Machine-learning estimates, not calculations

hcp Lu(10-10) grown on tetragonal TiAl(110) | ML-predicted r²SCAN+rVV10 | work of separation: 2.72 J/m²
Pmmn Ag3Sn(021) on I41/amd WB(001) | ML-predicted r²SCAN+rVV10 | work of separation: 2.12 J/m²
Pm-3n Mo3Ge(100) on P6222 TaGe2(10-11) | ML-predicted r²SCAN+rVV10 | work of separation: 3.77 J/m²
I-4 Zr3Te(110) on P63/mmc WS2(0001) | ML-predicted r²SCAN+rVV10 (remark: this method failed a lab check: work of separation) | work of separation: 1.81 J/m²
bcc Na(110) grown on orthorhombic PtGe(001) | ML-predicted r²SCAN+rVV10 | work of separation: 1.58 J/m²
tetragonal Ti<sub>2</sub>N(110) grown on orthorhombic CaCl<sub>2</sub>(010) | ML-predicted r²SCAN+rVV10 (remark: this method failed a lab check: work of separation) | work of separation: 0.84 J/m²
Pm-3m Ni3Ge(100) on P-31m Ta2N(11-2-1) | ML-predicted r²SCAN+rVV10 | work of separation: 4.93 J/m²
P-3m1 HfS2(0001) on Pnma BaCeO3(010) | ML-predicted r²SCAN+rVV10 | work of separation: 0.64 J/m²
cubic Fe(100) grown on tetragonal BaWO<sub>4</sub>(001) | ML-predicted r²SCAN+rVV10 (remark: this method failed a lab check: work of separation) | work of separation: 0.98 J/m²
Fdd2 PdF4(010) on Fm-3m NiO(100) | ML-predicted r²SCAN+rVV10 | work of separation: 1.89 J/m²
rhombohedral AlF<sub>3</sub>(11-20) grown on trigonal MgAl<sub>2</sub>C<sub>2</sub>(0001) | ML-predicted r²SCAN+rVV10 | work of separation: 0.51 J/m²
cubic Cs<sub>2</sub>SnCl<sub>6</sub>(111) grown on monoclinic V<sub>2</sub>O<sub>5</sub>(001) | ML-predicted r²SCAN+rVV10 | work of separation: 0.22 J/m²
Ta(110) on TiSi-terminated Ti<sub>5</sub>Si<sub>3</sub>(10−11) (Mn5Si3 type) | ML-predicted r²SCAN+rVV10 (remark: this method has passed no lab check, and failed one on pairs that react) | work of separation: 4 J/m²
Pnma Ir2Si(010) on Ia-3 Dy2O3(110) | ML-predicted r²SCAN+rVV10 (remark: this method failed a lab check: work of separation) | work of separation: 1.69 J/m²
δ-Ni<sub>2</sub>Si(001) grown on cubic Cs<sub>2</sub>PbCl<sub>6</sub>(100) | ML-predicted r²SCAN+rVV10 (remark: this method failed a lab check: work of separation) | work of separation: 0.43 J/m²
orthorhombic PdGe(101) grown on cubic Mo<sub>3</sub>Si(100) | ML-predicted r²SCAN+rVV10 | work of separation: 3.51 J/m²